Estimates, from a fitted model

K3Mg2AsO6 is characterized by a room-temperature ML-estimated bulk modulus of 42.9 GPa.